Estimates, from a fitted model

Columns: ML-estimated fundamental gap [eV]; ML-estimated thermal conductivity [W/(m K)]; ML-estimated formation enthalpy [eV/atom]; ML-estimated volume per atom [Å³]
CuSr2Se3: 1.51, 1.30, -1.57, 26.0
CrAgP2O6: 2.64, 2.38, -2.15, 12.12
Hg3Ag7Rb2AsSe10: 1.47, 0.183, -0.35, 26.2
Tl0.55Ag0.12K0.28InTe2: 1.02, 0.373, -0.49, 33.0
Sr2ZnHg2(SO)2: 1.97, 1.16, -1.62, 19.46
Ag2Al10Mg5S17Se4: 3.42, 1.87, -1.34, 21.7
V4InSe8: 0.18, 1.86, -0.83, 20.5
NaTi1.7Co0.3S4: 0.58, 1.09, -1.40, 19.77
Co0.1Fe1.9O3: 2.11, 9.0, -1.69, 10.11
AlAs0.9P0.1: 2.15, 27.5, -0.62, 22.4
Ca2Mn0.2Cd0.8As2 (Cm): 1.15, 1.33, -1.00, 24.6
Nd3Ge2S8I: 2.47, 0.88, -1.51, 24.3
Nb1.9Tb0.1Tl3CuSe12: 0.86, 0.66, -0.50, 26.3
Rb3Ge3AgSe8: 1.98, 0.480, -0.73, 30.3
Ag6Ta0.6Nb3.4S25: 1.62, 0.99, -0.51, 21.8
TaK7N4: 1.64, 1.55, -0.42, 22.3
Te0.75O0.25: 0.94, 1.63, -0.38, 26.6
BiY3O3 (C2/m): 0.69, 2.01, -3.07, 18.80
Ba1.6Pb0.4Ti4O9F2: 3.17, 1.64, -3.35, 12.78
LiHf0.08Ti0.92Cu3S4: 2.20, 2.36, -0.93, 18.41
MgCr2Se4: 1.41, 3.29, -0.93, 21.6
Be2SrAs2: 1.36, 8.7, -0.74, 18.95
HgGa2O4 (I-4): 2.97, 3.82, -1.68, 13.06
K2Cu10P3RhS16: 1.92, 1.05, -0.50, 19.05
Mn3PSe4Cl (P63mc): 2.39, 1.56, -0.72, 23.5
CsZr0.75W1.25O6: 3.65, 1.70, -2.69, 16.86
In0.27Sn0.73Te (Fm-3m): 0.23, 4.20, -0.31, 31.6
PtBi0.04O0.96: 0.85, 11.0, -0.42, 12.48
PbTlAsSe4: 1.15, 0.458, -0.27, 28.0
Sn0.78Cu0.22S2: 1.32, 2.17, -0.44, 21.7
AgScSrS3: 2.31, 1.30, -1.76, 21.2
Li0.9Na0.1Te (Pnma): 1.25, 0.88, -0.84, 25.9